Approximate values from a learned model (not simulated directly).

According to ML-DFT (r2SCAN), the Ca-Sc-Ir-Ga compound Ca<sub>2</sub>ScIr<sub>3</sub>Ga<sub>4</sub> in P-4m2 has an interband contribution to ε<sub>2</sub> at 0.75 eV of 50.
At the ML-DFT (r2SCAN) level, strontium cobalt tin germanide (SrCoSnGe<sub>2</sub>) in I4mm shows an interband contribution to ε<sub>2</sub> at 0.75 eV of 46.
According to ML-DFT (r2SCAN), Ni3Sn2IrPt10 in P-1 has an interband contribution to ε<sub>2</sub> at 0.75 eV of 78.
According to ML-DFT (r2SCAN), Sc<sub>3</sub>PGa<sub>3</sub>Ge<sub>2</sub> in P-62m has an interband contribution to ε<sub>2</sub> at 0.75 eV of 33.
According to ML-DFT (r2SCAN), the Zr-Sc compound ZrSc in Pmc2<sub>1</sub> has an interband contribution to ε<sub>2</sub> at 0.75 eV of 46.
According to ML-DFT (r2SCAN), SrCaMg2Pt4 in R-3m has an interband contribution to ε<sub>2</sub> at 0.75 eV of 34.
At the ML-DFT (r2SCAN) level, titanium tungsten silicide (TiW<sub>8</sub>Si) in Pnma shows an interband contribution to ε<sub>2</sub> at 0.75 eV of 59.
According to ML-DFT (r2SCAN), the Mg-Sc-Co-Pt compound Mg<sub>3</sub>Sc<sub>2</sub>CoPt in Cmmm has an interband contribution to ε<sub>2</sub> at 0.75 eV of 51.
At the ML-r2SCAN+rVV10 level, La<sub>14</sub>GaSb<sub>4</sub>Te<sub>5</sub>As<sub>4</sub> in P-42m shows an interband contribution to ε<sub>2</sub> at 0.75 eV of 10.
According to ML-DFT (r2SCAN), the Nd-Ni-In compound Nd<sub>2</sub>Ni<sub>2</sub>In in Cmmm has an interband contribution to ε<sub>2</sub> at 0.75 eV of 44.
According to ML-DFT (r2SCAN), the Sr-Mg-In compound Sr<sub>2</sub>MgIn in P4/mmm has an interband contribution to ε<sub>2</sub> at 0.75 eV of 38.
At the ML-DFT (r2SCAN) level, the Sc-Co-Rh compound Sc<sub>2</sub>Co<sub>3</sub>Rh in P6<sub>3</sub>/mmc shows an interband contribution to ε<sub>2</sub> at 0.75 eV of 54.
According to ML-DFT (r2SCAN), palladium silver selenide (Pd<sub>3</sub>AgSe) in P2<sub>1</sub>/m has an interband contribution to ε<sub>2</sub> at 0.75 eV of 46.
At the ML-r2SCAN+rVV10 level, ZrIn3Te2 in I4/mmm shows an interband contribution to ε<sub>2</sub> at 0.75 eV of 24.
At the ML-DFT (r2SCAN) level, Ti6SnAl5 in Immm shows an interband contribution to ε<sub>2</sub> at 0.75 eV of 32.
At the ML-DFT (r2SCAN) level, the Ho-Pt-Al compound HoPt<sub>2</sub>Al<sub>3</sub> in Immm shows an interband contribution to ε<sub>2</sub> at 0.75 eV of 50.
At the ML-r2SCAN+rVV10 level, copper zinc oxide (Cu<sub>4</sub>ZnO<sub>3</sub>) in P2/m shows an interband contribution to ε<sub>2</sub> at 0.75 eV of 3.9.
At the ML-DFT (r2SCAN) level, Hf<sub>5</sub>Mn<sub>15</sub>C<sub>3</sub>N<sub>2</sub> in P-3m1 shows an interband contribution to ε<sub>2</sub> at 0.75 eV of 41.
According to ML-DFT (r2SCAN), the Pt-Ta-V compound PtTaV in P4/nmm has an interband contribution to ε<sub>2</sub> at 0.75 eV of 44.
At the ML-DFT (r2SCAN) level, RhGe3Ga in Cmcm shows an interband contribution to ε<sub>2</sub> at 0.75 eV of 36.
At the ML-DFT (r2SCAN) level, the Rh-Pt-Cu-In compound RhPtCuIn in F-43m shows an interband contribution to ε<sub>2</sub> at 0.75 eV of 22.
According to ML-DFT (r2SCAN), the La-Mg-Sc-Ga compound LaMg<sub>6</sub>ScGa<sub>24</sub> in P-6m2 has an interband contribution to ε<sub>2</sub> at 0.75 eV of 138.
At the ML-DFT (r2SCAN) level, the Ba-La-Pd compound BaLa<sub>4</sub>Pd<sub>4</sub> in I4/m shows an interband contribution to ε<sub>2</sub> at 0.75 eV of 37.
At the ML-r2SCAN+rVV10 level, tin uranium telluride (Sn<sub>5</sub>U<sub>4</sub>Te) in Immm shows an interband contribution to ε<sub>2</sub> at 0.75 eV of 39.
According to ML-DFT (r2SCAN), the Ir-Mg-Ga compound IrMg<sub>4</sub>Ga<sub>2</sub> in P4<sub>2</sub>/mnm has an interband contribution to ε<sub>2</sub> at 0.75 eV of 48.
According to ML-DFT (r2SCAN), the La-Sc-Rh compound LaScRh<sub>4</sub> in F-43m has an interband contribution to ε<sub>2</sub> at 0.75 eV of 72.
At the ML-DFT (r2SCAN) level, the Ba-Mg-Al-Sn compound BaMgAlSn<sub>2</sub> in I-4m2 shows an interband contribution to ε<sub>2</sub> at 0.75 eV of 16.
At the ML-DFT (r2SCAN) level, Lu<sub>6</sub>Bi<sub>2</sub>AsSe<sub>3</sub> in C2/m shows an interband contribution to ε<sub>2</sub> at 0.75 eV of 15.
According to ML-DFT (r2SCAN), the Sr-In-Ni-Pt compound SrIn<sub>6</sub>Ni<sub>2</sub>Pt in Pnn2 has an interband contribution to ε<sub>2</sub> at 0.75 eV of 44.
At the ML-DFT (r2SCAN) level, the Ti-Mo compound Ti<sub>4</sub>Mo<sub>5</sub> in C2/m shows an interband contribution to ε<sub>2</sub> at 0.75 eV of 74.
At the ML-DFT (r2SCAN) level, yttrium silver arsenide (Y<sub>2</sub>Ag<sub>4</sub>As<sub>5</sub>) in I4/mmm shows an interband contribution to ε<sub>2</sub> at 0.75 eV of 34.
According to ML-DFT (r2SCAN), lanthanum titanium oxide (La<sub>3</sub>Ti<sub>3</sub>O<sub>11</sub>) in Pn-3 has an interband contribution to ε<sub>2</sub> at 0.75 eV of 1.5.